According to ML-r2SCAN+rVV10, the CdF2(111) (fluorite structure)–Os(0001) interface (remark: this method failed a lab check) has a work of separation of 0.97 J/m².
According to ML-r2SCAN+rVV10 with HSE06 band edges, Fm-3m Pt(110) on R3c BiFeO3(11-20) (remark: this method failed a lab check) has an electron barrier of 1.72 eV.
According to ML-DFT-r2SCAN, the (211) surface of HfMnCo2 (Fm-3m) has a work function of 3.86 eV.
At the ML-r2SCAN+rVV10 with HSE06 band edges level, P-3m1 La2O2S(0001) on Pca21 HfO2(110), fit 2 shows a valence offset (film less substrate) of 0.92 eV.